Surrogate-model predictions

| Compound | Space group | System | Theory | Remark | Result |
|---|---|---|---|---|---|
| 3C-SiC | - | Be_Si-H_C complex | estimated HSE06 | - | binding energy associated with Be_Si(0) + H_C(+1) → Be_Si–H_C(+1) 1.48 eV |
| monoclinic ZrO2 | - | interstitial I, q = +1 | ML-predicted r2SCAN | - | energy barrier for diffusion (excluding formation) 1.83 eV |
| sapphire (Al2O3) | - | I_O-N_O pair | ML-predicted HSE06 | - | binding energy (positive if they attract) (I_O(+1) + N_O(0) → I_O–N_O(+1)) 0.56 eV |
| monoclinic HfO2 | - | As_Hf–V_Hf pair in charge state -3 | surrogate HSE06 | - | migration enthalpy 3.74 eV |
| hexagonal GaN | - | Nb occupying one Ga site adjacent to N occupying one Ga site | ML-HSE06 | - | reaction energy gain for N_Ga(0) + Nb_Ga(+1) → N_Ga–Nb_Ga(+1) 1.52 eV |
| beta-Si3N4 | P63/m | Ca on Si's site next to Na on Si's site | surrogate HSE06 | - | binding energy of the complex formed via Ca_Si(0) + Na_Si(+1) → Ca_Si–Na_Si(+1) 2.39 eV |
| crystalline InGaZnO4, with Ga and Zn ordered in rows | - | complex of the Lu_In substitutional defect and one Ca atom in place of a host Zn atom at nearest-neighbour separation | surrogate HSE06 | - | charge-conserving binding energy for Ca_Zn(+1) + Lu_In(0) → Ca_Zn–Lu_In(+1) 0.1 eV |
| rock-salt MgO | - | B_Mg-Cl_O complex | ML-predicted HSE06 | shallow levels aren't counted | distance of the +1/0 level below the conduction band 0.99 eV |